Approximate values: calculated results with some random noise added.

The approximate r²SCAN prediction for the upper bound on the migration barrier (in all three dimensions) of interstitial He (He_i) diffusion in tetragonal stannous oxide (#129, q = 0) is about 1.9 eV.
For interstitial Ge (Ge_i) diffusion in β-gallia (#12, q = +2), approximate r²SCAN gives the upper bound on the migration barrier (within the (1 0 0) plane) as about 1.82 eV.
For interstitial Ge (Ge_i) diffusion in hexagonal lanthanum(III) oxide (#164, q = 0) (remark: The lowest form's or the saddle's largest moves, in the smaller cell and then in HSE06, add up to over 0.8 Å, so HSE06's value is less sure), the approximate r²SCAN upper bound on the migration barrier (in all three dimensions) is about 1.48 eV.
Here the upper bound on the migration barrier (in all three dimensions) for interstitial C (C_i) diffusion in rhombohedral lanthanum aluminum oxide (#167, q = +4) is given by approximate r²SCAN as 1.78 eV.
In the case of migration of the Al_Ti–V_Ti pair in hcp titanium (#194), the upper bound on the migration barrier (in all three dimensions) from approximate r²SCAN is about 1.09 eV.
For Hf migration by the interstitial mechanism in WS2 (P63/mmc, bulk 2H, charge 0) (remark: In r2SCAN a form with the displaced host atom further from the guest, or the host further rearranged, lies up to 0.2 eV below the lowest compact form; If the spin changes on the way, to 2 unpaired electrons, the barrier in r2SCAN could be as low as 0.64 eV; If the spin changes on the way, to 2 unpaired electrons, the barrier in HSE06 could be as low as 0.69 eV), the upper bound on the migration barrier (in all three dimensions) expected from approximate r²SCAN is 2.1 eV.
At the approximate r²SCAN level, the upper bound on the migration barrier (within the (0 0 1) plane) for interstitial Sb (Sb_i) diffusion in ordered crystalline IGZO (#10, q = +5) (remark: In r2SCAN a form with the displaced host atom further from the guest, or the host further rearranged, lies up to 0.8 eV below the lowest compact form; The lowest form's or the saddle's largest moves, in the smaller cell and then in HSE06, add up to over 0.8 Å, so HSE06's value is less sure) is 2.95 eV.
